Predictions of a model fitted to DFT for possibly hypothetical materials:

formula	space group	case	functional	remark	result
Ca(NH3)CO3	Pna21	N on O's site	ML-r2SCAN+rVV10 with HSE06 band edges	further charges may be stable	E(0/-) - E_VBM 2.85 eV
orthorhombic Ca2Zn2TeO6(111) slab	#55	-	ML-r2SCAN+rVV10	-	ionization energy 4.87 eV
PbGd2PdO5	P4/mbm	-	ML-r2SCAN and HSE06	-	static dielectric constant 24.5
Na2CuSi4O10	P-1	(01-1) surface, from the bulk band edges	ML-HSE	-	ionization energy 7.34 eV
amorphous tin silicon oxide (Si/(Sn+Si) = 0.42)	-	-	ML-r²SCAN	a learned potential made the glass	static relative permittivity 9.2
tetragonal ZnGeP2	#122	Se-on-P substitution (Se_P)	ML-HSE	further charges may be stable	E(0/-) - E_VBM 1.66 eV
monolayer Bi2Se3 on MoSi2(110)	-	-	ML-r2SCAN+rVV10 with HSE06 band edges	this method failed a lab check	φBn -0.78 eV
tetragonal TiInAgP5Au	#82	-	ML-r2SCAN+rVV10	-	shear modulus G 33.9 GPa
BaZr0.75Hf0.25O3/Sr0.5Pb0.5HfO3 heterojunction, pseudomorphic on Ba0.5Sr0.5TiO3(001)	-	-	an ML model of a dielectric-dependent hybrid with spin–orbit coupling	this method failed a lab check	conduction band offset of Sr0.5Pb0.5HfO3 with respect to BaZr0.75Hf0.25O3 -0.16 eV
IrGa/β-Ga2O3(001) interface	-	-	ML-r²SCAN	-	specific interfacial energy 1.05 J m⁻²
Bi3Ga5O12	Ia-3d	Te on O's site	ML-HSE	further charges may be stable	E(+/0) - E_VBM 1.60 eV
rhombohedral Ba2NiTe3O12(10-17) slab	#166	-	ML-r2SCAN+U	-	ionization energy 5.69 eV
rhombohedral Sr3(PO4)2	#146	-	ML-r²SCAN	-	bulk modulus B 80 GPa
monoclinic Rb2LaTiAlBi2(010) slab	#5	-	ML-r2SCAN+rVV10	-	ionization energy 2.01 eV
tetragonal Mg4NiCu	#124	-	ML-r²SCAN	-	electrical resistivity at 300 K 8.3 uOhm cm
rhombohedral LaAl(BO3)2	#148	O interstitial (O_i), in the growth that favours it most	ML-r2SCAN with HSE06 band edges	further charges may be stable	formation energy (EF = Eg/2) 1.07 eV
CaMnTe2	P-4m2	-	ML-r2SCAN, with HSE06's ε∞	-	static dielectric constant 7.2
Y4N	C2/m	-	ML-r²SCAN	-	bulk modulus B 55 GPa
orthorhombic Ca3In2P4	#58	P interstitial (P_i), in the growth that favours it most	ML-r2SCAN+rVV10 with HSE06 band edges	further charges may be stable	formation energy (EF = Eg/2) 1.48 eV
Cu3Mg	Pm-3m	(111) surface	ML-r²SCAN	-	E_vac − EF 4.37 eV
tetragonal NbP(103)/PbFCl-type BaHCl(001) interface	-	-	ML-r2SCAN+rVV10 with HSE06 band edges	this method failed a lab check	φBn 2.38 eV
NiSb/diamond(111) interface	-	-	ML-r2SCAN with HSE06 band edges	this method failed a lab check	φBn 4.18 eV
amorphous Hf70Si30 oxynitride with 62% N	-	-	ML-r2SCAN+rVV10	a learned potential made the glass	mass density 8.25 g/cc
orthorhombic BaSc4O7	#62	-	ML-HSE	-	predicted electronic band gap 4.83 eV
rhombohedral HfMo4C5(01-12) slab	#166	-	ML-r²SCAN	-	E_vac − EF 4.28 eV
GaPSb (Sb fraction 0.75)/AlGaAs (Al fraction 0.5) heterojunction, pseudomorphic on InP(001)	-	-	ML-HSE06 with spin–orbit coupling	this method failed a lab check	valence band offset of GaP0.25Sb0.75 with respect to Al0.5Ga0.5As 0.67 eV
cubic Cs2Ge2Te5	#215	-	ML-r2SCAN+rVV10, without spin-orbit coupling, over all directions	-	effective mass of electrons 0.57 mₑ
hexagonal SnTaS2	#194	-	ML-r²SCAN	-	free-carrier plasma frequency 4.40 eV
amorphous Ge–Se–S (4 at.% Ge, 16 at.% Se and 80 at.% S)	-	-	ML-r2SCAN with HSE06's shift	a learned potential made the glass; this method failed a lab check	predicted Tauc optical gap 2.22 eV
Nb3Ga2/O-terminated diamond(110) interface	-	-	ML-r2SCAN with HSE06 band edges	this method failed a lab check	φBn 3.46 eV
trigonal YCu3(OLi)6Br3	#164	at 300 K	ML-r²SCAN	-	isotope-pure lattice thermal conductivity (LTC) 4.5 W/(m·K)
Ni9Ga4As12	F-43m	neutral Ni vacancy, Ni-rich	ML-r²SCAN	-	ΔEf 0.71 eV